1. film of Ir<sub>3</sub>Ru on ZrO<sub>2</sub>: ML-r2SCAN (remark: a learned potential made the glass) unrelaxed work of separation 2.03 J/m²
2. MgNi<sub>7</sub>O<sub>8</sub> (Cm), Mg<sub>i</sub> defect: ML-r2SCAN with HSE06 band edges (remark: further charges may be stable) transition level above valence band (+1/0) 3.58 eV
3. β-Al<sub>0.25</sub>In<sub>0.25</sub>Ga<sub>1.5</sub>O<sub>3</sub>/β-AlGaO<sub>3</sub> heterojunction on a (010) β-In<sub>0.5</sub>Ga<sub>1.5</sub>O<sub>3</sub> substrate: an ML model of a dielectric-dependent hybrid with spin–orbit coupling (remark: this method failed a lab check) hole barrier from the first layer into the second 0.01 eV
4. LaCu<sub>2</sub>As<sub>2</sub> (Cmcm): ML-PBEsol predicted band gap 0.00 eV
5. Na<sub>2</sub>AlTaO<sub>5</sub> (C2/m): ML-HSE06 electronic permittivity 3.10
6. Ti6SiSb3 (R32), (0001) surface: ML-RPBE adsorption energy of H by RPBE -0.99 eV
7. InGaAs<sub>2</sub> (001)–NbO interface: ML-r2SCAN interface energy -0.28 J/m²
8. film of Os<sub>3</sub>Ti on ZrO<sub>2</sub>: ML-r2SCAN (remark: a learned potential made the glass) unrelaxed work of separation 3.22 J/m²